Machine-learning estimates, not calculations

{"compound": "Pm-3m SrZrO3(100) on R-3 Ba2BiSbO6(01-12)", "method": "ML-predicted r²SCAN+rVV10", "work per unit area to separate the interface into two free surfaces [J m-2]": 1.54}
{"compound": "ZrH2 (101)/MgV2O6 (001) interface", "method": "ML-predicted r²SCAN+rVV10", "remark": "this method failed a lab check: work of separation", "work per unit area to separate the interface into two free surfaces [J m-2]": 1.41}
{"compound": "In (110)/SnO2 (110) interface", "method": "ML-predicted r²SCAN+rVV10", "remark": "this method failed a lab check: work of separation", "work per unit area to separate the interface into two free surfaces [J m-2]": 1.27}
{"compound": "I4/mcm V5Si3(100) on Cmcm CrB(010)", "method": "ML-predicted r²SCAN+rVV10", "work per unit area to separate the interface into two free surfaces [J m-2]": 5.14}